Note: every value here is a machine-learned estimate of the named method's result; none was calculated or measured. Some random noise has been added.

The ML-estimated HSE06 number for the neutral-interstitial binding energy of the dopant-decorated vacancy In2V in Ge (Fd-3m) with one Ru atom in an interstitial position attached is 1.9 eV.
Next is the Bi3V complex in silicon after capturing an interstitial B atom, where ML-estimated HSE06 puts the capture energy (drop in energy on adding one neutral interstitial to the neutral cluster) at about 3.6 eV.
Note on an interstitial Au atom adjacent to a single Ba atom replacing Ge in Ge (Fd-3m): binding energy (drop in energy from two distant neutral defects to one neutral pair) with ML-estimated HSE06 is 2.44 eV.
With exchange and correlation described by ML-estimated HSE06, the interstitial trapping energy for an interstitial W atom held at the vacancy-centred Se2V cluster in Ge (remark: all defects neutral) is about 2.04 eV.
Density functional theory with ML-estimated HSE06 puts the association energy (energy released on pairing, with all species neutral) for an extra Ti atom between lattice sites next to one Ag atom in an interstitial position in germanium at 0.6 eV.
For a vacant site bordered by one Se and three Zn in substitutional positions in Si (Fd-3m), we find the ML-estimated HSE06 vacancy-dopant cluster binding energy (amount by which the neutral cluster lies below all its isolated neutral parts) to be 8.0 eV.
The ML-estimated HSE06 value of the neutral-pair binding energy for the nearest-neighbour pair of a single B atom replacing Ge and Fe substituting for Ge in SiGe is 0.5 eV.
Modelling Mn at a site normally held by Ge directly beside the Ga-on-Ge substitution in germanium (remark: all defects neutral) with ML-estimated HSE06, one finds that the binding energy is 0.6 eV.
We report the ML-estimated HSE06 complex binding energy (sum of the two neutral formation energies minus that of the neutral pair) for a single Cu atom replacing Si directly beside the W_i defect in SiGe as 1.97 eV.
